Surrogate-model predictions

Compound & Method & Remark & Result \\
\hline
Fm-3m CoSi2(110) on P63/mmc GaSe(0001) & ML-predicted r²SCAN+rVV10 & this method failed a lab check: work of separation & interface separation energy 0.4 J/m^2 \\
cubic ScB₁₂ (100)/zinc-blende BN (100) junction & ML-predicted r²SCAN+rVV10 & this method failed a lab check: work of separation & interface separation energy 5.9 J/m^2 \\
Pmna PdP2O6(010) on I4/mmm Ba2PbO4(001) & ML-predicted r²SCAN+rVV10 & - & interface separation energy 0.6 J/m^2 \\
Ca (111) on a MgO (001) substrate & ML-predicted r²SCAN+rVV10 & this method failed a lab check: a work of adhesion's change between two substrates & work of interfacial separation per unit area 0.3 J/m^2 \\
full-Heusler Co₂FeAl (100)/cubic PdCu₃ (100) junction & ML-predicted r²SCAN+rVV10 & - & interface separation energy 3.3 J/m^2 \\
Fd-3m ZrMo2(111) on Fm-3m NdTe(100) & ML-predicted r²SCAN+rVV10 & - & interface separation energy 2.4 J/m^2 \\
orthorhombic Ag₃PS₄ (100)/zinc-blende AgI (100) junction & ML-predicted r²SCAN+rVV10 & - & interface separation energy 0.9 J/m^2 \\
face-centered cubic Rh (110)/tetragonal Zr₃Si (100) junction & ML-predicted r²SCAN+rVV10 & - & interface separation energy 5.8 J/m^2 \\
NiAl(110) on C(110) (diamond structure) & ML-predicted r²SCAN+rVV10 & this method failed its lab check & work of interfacial separation per unit area 3.7 J/m^2 \\
P4/mmm TiAl(110) on P6/mmm ZrB2(10-11) & ML-predicted r²SCAN+rVV10 & - & interface separation energy 3.2 J/m^2 \\
tetragonal Sn (100)/cubic NaCl (100) junction & ML-predicted r²SCAN+rVV10 & this method failed a lab check: work of separation & interface separation energy 0.3 J/m^2 \\
Os (0001) on a WB (112) substrate & ML-predicted r²SCAN+rVV10 & this method has passed no lab check, and failed one on pairs that react & work of interfacial separation per unit area 5.3 J/m^2 \\
rhombohedral MoS₂ (0001)/orthorhombic GdScO₃ (100) junction & ML-predicted r²SCAN+rVV10 & - & interface separation energy 0.5 J/m^2 \\
hexagonal Ru₂B₃ (101̄2)/tetragonal TiSb₂ (110) junction & ML-predicted r²SCAN+rVV10 & - & interface separation energy 3.1 J/m^2 \\
Pnma LaScO3(001) on Pnma SrHfO3(001) & ML-predicted r²SCAN+rVV10 & - & interface separation energy 3.4 J/m^2 \\
fcc Cu (110)/cubic ZrB₁₂ (100) junction & ML-predicted r²SCAN+rVV10 & - & interface separation energy 3.3 J/m^2 \\